Surrogate-model predictions

4H-SiC [P6₃mc], tellurium–nitrogen complex (Te_{Si}–Nᵢ) by ML-HSE06 => binding energy (neutral defects, isolated defects minus complex) 1.22 eV
m-HfO₂, complex formed by zirconium replacing hafnium and interstitial vanadium by estimated HSE06 => binding energy (neutral defects, isolated defects minus complex) 0.12 eV
2H-MoS₂ [P6₃/mmc], arsenic–carbon complex (As_{S}–C_{Mo}) by surrogate HSE06 => binding energy (neutral defects, isolated defects minus complex) 1.12 eV
zincblende InP [F4̄3m], chromium–oxygen complex (Crᵢ–Oᵢ) by estimated HSE06 => binding energy ((Crᵢ–Oᵢ) (q = +2) formed from Crᵢ (q = +2) + Oᵢ (q = 0), isolated defects minus complex) 0.44 eV
rhombohedral LaAlO3 [R-3c], Li on La's site next to interstitial F by surrogate HSE06 => binding energy (neutral defects, isolated defects minus complex) 1.86 eV
hexagonal La₂O₃, beryllium–vacancy complex (Be_{La}–V_{La}) by ML-predicted HSE06 => binding energy (n-type limit, EF = Ec, isolated defects minus complex) -0.53 eV
cubic Y₂O₃, fluorine–carbon complex (F_{O}–Cᵢ) by ML-HSE06 => binding energy ((F_{O}–Cᵢ) (q = +2) formed from F_{O} (q = +1) + Cᵢ (q = +1), isolated defects minus complex) -0.15 eV
alpha-quartz SiO₂ [P3₂21], fluorine–selenium complex (F_{O}–Se_{O}) by ML-estimated HSE06 => binding energy (n-type limit, EF = Ec, isolated defects minus complex) 0.93 eV
alpha-Al₂O₃, zirconium–chromium complex (Zr_{Al}–Crᵢ) by estimated HSE06 => binding energy (neutral defects, isolated defects minus complex) 1.34 eV
diamond cubic Si [Fd-3m], Pt on Si's site next to interstitial K by surrogate HSE06 => binding energy (neutral defects, isolated defects minus complex) 0.92 eV
hexagonal BN, gallium–potassium complex (Ga_{B}–K_{B}) by ML-predicted HSE06 => binding energy ((Ga_{B}–K_{B}) (q = +2) formed from Ga_{B} (q = 0) + K_{B} (q = +2), isolated defects minus complex) 0.94 eV
monoclinic ZrO2 [P21/c], Ga on Zr's site next to interstitial N by surrogate HSE06 => binding energy (neutral defects, isolated defects minus complex) 2.81 eV
diamond (C), complex formed by a substitutional phosphorus impurity and interstitial vanadium by ML-estimated HSE06 => binding energy ((P_{C}–vanadiumᵢ) (q = 0) formed from P_{C} (q = 0) + vanadiumᵢ (q = 0), isolated defects minus complex) 2.96 eV
wurtzite GaN, bromine–tin complex (Br_{N}–Sn_{Ga}) by ML-HSE06 => binding energy (EF = Ev + Eg/2, isolated defects minus complex) -1.36 eV
β-Ga2O3 [C2/m], B on Ga's site next to Cl on O's site by estimated HSE06 => binding energy ((B_{Ga}–Cl_{O}) (q = +1) formed from B_{Ga} (q = 0) + Cl_{O} (q = +1), isolated defects minus complex) 0.84 eV
ZB GaAs, silver–fluorine complex (Ag_{Ga}–F_{As}) by ML-predicted HSE06 => binding energy ((Ag_{Ga}–F_{As}) (q = -2) formed from Ag_{Ga} (q = -2) + F_{As} (q = 0), isolated defects minus complex) 1.1 eV
rutile GeO₂, carbon–selenium complex (C_{Ge}–Se_{O}) by ML-estimated HSE06 => binding energy (n-type limit, EF = Ec, isolated defects minus complex) 1.28 eV
HfSiO4 [I41/amd], Cd on Si's site next to Cd on Si's site by surrogate HSE06 => binding energy ((Cd_{Si}–Cd_{Si}) (q = +2) formed from Cd_{Si} (q = +1) + Cd_{Si} (q = +1), isolated defects minus complex) 0.29 eV
Si2N2O [Cmc21], S on O's site next to a vacancy of O by surrogate HSE06 => binding energy (p-type limit, EF = Ev, isolated defects minus complex) -0.57 eV
sphalerite (ZnS), sulfur–oxygen complex (S_{Zn}–Oᵢ) by estimated HSE06 => binding energy (neutral defects, isolated defects minus complex) 1.02 eV
diamond-cubic Ge, bismuth–tellurium complex (Bi_{Ge}–Te_{Ge}) by ML-estimated HSE06 => binding energy ((Bi_{Ge}–Te_{Ge}) (q = +1) formed from Bi_{Ge} (q = +1) + Te_{Ge} (q = +2) + 2 e⁻, isolated defects minus complex) 0.33 eV
w-AlN, arsenic–calcium complex (As_{N}–Ca_{Al}) by estimated HSE06 => binding energy ((As_{N}–Ca_{Al}) (q = -1) formed from As_{N} (q = 0) + Ca_{Al} (q = -1), isolated defects minus complex) -0.27 eV
wurtzite ZnO, iron–vacancy complex (Fe_{Zn}–V_{O}) by ML-predicted HSE06 => binding energy ((Fe_{Zn}–V_{O}) (q = 0) formed from Fe_{Zn} (q = 0) + V_{O} (q = 0), isolated defects minus complex) 0.15 eV
zinc-blende SiGe [F-43m], Sn on Ge's site next to a vacancy of Si, an ordered alloy by ML-predicted HSE06 => binding energy ((Sn_{Ge}–V_{Si}) (q = +1) formed from Sn_{Ge} (q = 0) + V_{Si} (q = +1), isolated defects minus complex) 0.72 eV